All values below are estimates from a machine-learned model of what the named method would give, not calculations or measurements. Some random noise has been added.

When Ga substituting for Si at the plane of contact between EuSi2 and Si(001) (remark: an idealized interface) is treated with ML-r2SCAN, the best-site segregation energy (interface minus semiconductor interior) is -1.2 eV.
The ML-HSE06 data give the pairing energy (isolated neutral defects minus neutral pair, positive if bound) for the 1NN complex of Ag at an interstitial site with substitutional La on the Al site in θ-Al2O3 as about 0.3 eV.
For interstitial Pd at the interface of Er5Si3 (Mn5Si3 type) on Ge(111) (remark: an idealized interface), we find the ML-r2SCAN minimum segregation energy (interface minus semiconductor interior, at the most favourable site) to be -2.2 eV.
For the binding energy (drop in energy from two distant neutral defects to one neutral pair) for the Cd-on-Ge substitution with Cu occupying one Ge site as its nearest neighbour in Ge, the ML-HSE06 value is 1.0 eV.
At the ML-HSE06 level, the pair binding energy (neutral charge states, negative if unbound) for Zr at an interstitial site next to one Na atom in an interstitial position in SiGe, ordered as zinc blende (the real alloy is random) is 1.0 eV.
For reference, the ML-r2SCAN+rVV10 impurity-modified work of separation for the NiAl(110)/N-ended ε-Fe2N-type Ta2N(-12-11) stack with 8.8 atoms of B per square nanometre between the layers (remark: this method has passed no lab check, and failed one on pairs that react) is 3.6 J/m².
The interface segregation energy obtained with ML-r2SCAN for the Y3Si5/Ge(001) interface with one Zn atom in an interstitial position (remark: an idealized interface) is -2.61 eV.
The ML-r2SCAN value of the segregation energy for Ga substituting for Si in the interfacial region of Y2Au (relaxed from COD 2018284)/Si(110) (remark: an idealized interface) is -1.3 eV.
For reference, the ML-HSE06 complex binding energy (sum of the two neutral formation energies minus that of the neutral pair) for the nearest-neighbour configuration of a single W interstitial and one O atom in an interstitial position in La2O3 is 3.5 eV.
Estimated neutral-pair binding energy (positive when the pair is more stable than its separate neutral parts) for Si (Fd-3m) containing the Ru_Si substitutional defect and W substituting for Si as nearest neighbours (ML-HSE06): 0.92 eV.
Note that the ML-r2SCAN segregation energy per dopant atom for an extra Nb atom between lattice sites at the plane of contact between Nb3Au2 and Ge(001) (remark: an idealized interface) is -2.60 eV.
For RhSi on Si(001) with the C_i defect at the interface (remark: an idealized interface), the segregation energy (final minus initial energy as the dopant leaves the semiconductor interior for the best interface site) at the ML-r2SCAN level of theory is -2.43 eV.
In ML-HSE06, the neutral binding energy (referenced to the two isolated neutral defects, positive if pairing is favoured) associated with the nearest-neighbour configuration of substitutional Ru on the Zn site and Ge at a site normally held by Zn in wurtzite ZnO is 0.5 eV.
We consider an interface holding 2.2e14 atoms/cm² of P between Ga(010) and molybdenum disilicide-type WSi2(001) (remark: this method has passed no lab check, and failed one on pairs that react), for which the ML-r2SCAN+rVV10 relaxed work of separation is about 1.7 J/m2.
For a system consisting of Ag(001) deposited over an amount of Si equivalent to 1/3 ML on Nb2O5(111) (B-type pentoxide structure) (remark: this method failed a lab check: a work of adhesion's change between two substrates), the ML-r2SCAN+rVV10 work of separation (relaxed separated slabs minus the joined interface, per unit area, with the impurity on its preferred side) is 0.9 J/m².
